Task: estimate the ML-DFT (r2SCAN) result for amorphous Ti–Mg–O (28.8 at.% Ti, 6.8 at.% Mg and 64.4 at.% O) (remark: a learned potential made the glass).
Answer: formation energy per atom -2.77 eV/atom